Estimated by a model fitted to DFT

| compound | case | functional | migration barrier [eV] |
|---|---|---|---|
| orthorhombic Si2N2O | Bi on interstitial sites with charge +1 | surrogate HSE06 | 0.93 |